# Machine-learning estimates for materials that may not exist (not first-principles results)

[ML-r2SCAN+rVV10] orthorhombic Ti2SiGeO8 in Pmma, #51: shear modulus μ = 141 GPa
[ML-BEEF-vdW, on RPBE's structures] Ho6Nb2Ag4N2O19 in P21, (001) surface: energy of adsorption Ead of hydrogen at the BEEF-vdW level = -0.49 eV
[ML-r2SCAN+rVV10] ZrTe2 contact to ML MoTe2: rigid work of separation = 0.27 J/m2
[ML-r2SCAN meta-GGA] tetragonal VRhPdCu in P4mm, #99: unscreened plasma frequency = 4.07 eV
[ML-HSE06 hybrid DFT] LiPb4RhTh6Cl36 in P1: estimated electronic band gap = 3.18 eV
[ML-HSE06 hybrid DFT] orthorhombic Li7CuSi2 in Pnma, #62: estimated electronic band gap = 0.00 eV
[ML-r2SCAN meta-GGA] monoclinic Li2AlCr8GaS16 in Cc, #9: shear modulus μ = 41.5 GPa
[ML-r2SCAN+U] monoclinic Cd2MnSbO6 in C2/m, #12 (remark: without LO-TO splitting): highest Γ-point phonon frequency = 712 cm^-1
[ML-r2SCAN with HSE06's shift] amorphous Ta75Sr16Si6La3 oxide (remark: a learned potential made the glass; this method failed a lab check): estimated Tauc gap = 4.78 eV
[ML-r2SCAN+rVV10 with HSE06 band edges] VTe2 contact to ML MoSSe (S side down) (remark: this method failed a lab check): n-type Schottky barrier = 0.53 eV
[ML-RPBE] (100) tetragonal La2VSbO8 surface in I-4m2, #119: E_ads(C) from RPBE = 4.63 eV
[ML-HSE06 hybrid DFT] (010) monoclinic Gd2V2O2Se3 surface in P2_1/c, #14, from the bulk band edges: ionization potential (IP) = 4.58 eV
[ML-r2SCAN with HSE06's shift] a-Hf0.77Sc0.2Zr0.03O1.9 (remark: a learned potential made the glass; this method failed a lab check): estimated Tauc gap = 5.43 eV
[ML-r2SCAN meta-GGA] a-Ga31S40Sb29 (remark: a learned potential made the glass): low-frequency dielectric constant = 19.4
[ML-r2SCAN meta-GGA] HPdAs in P63/mmc, (10-11) surface: surface energy σ = 0.33 J/m2
[an ML model of the study of adsorption in HSE06+D4 (starting from r2SCAN's structures)] PtAl2 in Fm-3m, (111) surface: CO adsorption energy (HSE06+D4) = -0.88 eV
[ML-HSE06 hybrid DFT] amorphous As8Sc9Te65Se18 (remark: a learned potential made the glass): estimated energy gap excluding band tails = 1.38 eV
[ML-HSE06 with spin–orbit coupling] GaAs0.0625Sb0.9375/In0.5625Al0.4375As on In0.5Al0.5As(001) (remark: this method failed a lab check): CBM of In0.5625Al0.4375As relative to GaAs0.0625Sb0.9375 = -0.41 eV
[ML-HSE06 hybrid DFT] K2NbF7 in P21/c, (11-3) surface, from the bulk band edges: ionization potential (IP) = 10.34 eV
[ML-r2SCAN meta-GGA] tetragonal Zr4SnC3 in I4/mcm, #140: unscreened plasma frequency = 3.33 eV
[an ML model of a dielectric-dependent hybrid with spin–orbit coupling] Ba0.5Pb0.5Zr0.5Ti0.5O3/LaScO3 (substrate: LaInO3(001)) (remark: this method failed a lab check): VBM of Ba0.5Pb0.5Zr0.5Ti0.5O3 relative to LaScO3 = 0.53 eV
[ML-r2SCAN meta-GGA] (100) tetragonal Nb5GaSb2 surface in I4/mcm, #140: workfunction = 4.12 eV
[ML-r2SCAN meta-GGA] (111) cubic CeRh3Ir surface in Pm-3m, #221: workfunction = 4.11 eV
[ML-r2SCAN with HSE06 band edges] HfIr3 contact to 6H-SiC(0001) (remark: this method failed a lab check): n-type Schottky barrier = 1.18 eV
[ML-r2SCAN meta-GGA] stack with a mixed oxide of thallium (75%) and yttrium (25%) between amorphous SiO2 and amorphous HfO2 (remark: a learned potential made the glass; this method failed a lab check; the HfO2 is largely crystalline): threshold voltage shift ΔVth = -1.024 V
[ML-r2SCAN meta-GGA] orthorhombic Tl2(HF2)F in Immm, #71: shear modulus μ = 7.7 GPa
[ML-r2SCAN meta-GGA] Mn–a-HfO2 interface (remark: a learned potential made the glass): unrelaxed work of adhesion = 2.91 J/m2
[ML-HSE06 hybrid DFT] tetragonal LiLa2Ti2NbO10 in P4mm, #99: estimated electronic band gap = 3.63 eV
[ML-r2SCAN+rVV10 with HSE06 band edges] YAlO3(100) covered by K(110): n-type Schottky barrier = 2.21 eV
[ML-r2SCAN meta-GGA] NpPtSb in F-43m: CBM effective mass = 0.108 m_e
[ML-RPBE] (010) orthorhombic YCu2GaGe surface in Cmcm, #63: E_ads(H) from RPBE = -0.13 eV
[ML-r2SCAN meta-GGA] (10-10) hexagonal ScNiIn surface in P-62m, #189: surface energy σ = 1.53 J/m2